Compound; Symmetry; Case; Functional; Remark; Result
LaRhP; I41md; -; ML-r2SCAN; -; resistivity ρ at 300 K 92 micro-ohm cm
PdSe(001) [P42/mbc]/Sb2Se3(101) [Pnma] heterostructure; -; -; ML-r2SCAN+rVV10 with HSE06 band edges; -; hole barrier from PdSe into Sb2Se3 0.2 eV
Ge2TeO7; P21/c; neutral vacant oxygen site, O-rich growth conditions; ML-r2SCAN; -; defect formation energy 2.0 eV
Sr2Pt4Ga3Si; F-43m; -; ML-r2SCAN; -; predicted energy gap 0.0 eV
LaW2Zn2; I4/mmm; (104) facet; ML-r2SCAN; -; electron work function 3.6 eV
Ti9In4GaFe3Cu3; Pmm2; Cu and Fe on each other's sites, charge: 0; ML-r2SCAN; -; swap energy ΔE_swap for two nearby atoms -0.1 eV
amorphous Co60P11Nb29; -; -; ML-r2SCAN; "a learned potential made the glass; the modulus is about 15% above a fully relaxed glass's"; elastic modulus 168 GPa
Hf(10-10) [P63/mmc]/C(111) [Fd-3m], coincidence cell 2; -; -; ML-r2SCAN+rVV10; this method failed a lab check; W_sep 6.5 J m-2
PdInSn; Cmce; (210) facet; ML-r2SCAN; -; surface energy 0.8 J m-2
In0.25Ga0.75Sb/AlSb on InP(001); -; -; ML-HSE06+SOC; this method failed a lab check; hole barrier from In0.25Ga0.75Sb into AlSb 0.6 eV
F-43m BeTe(110) on Fm-3m PbSe(110); -; -; ML-r2SCAN+rVV10; this method failed a lab check; W_sep 0.5 J m-2
1L PtS2 on a CoSi2(110) electrode; -; -; ML-r2SCAN+rVV10 with HSE06 band edges; this method failed a lab check; electron barrier height 1.1 eV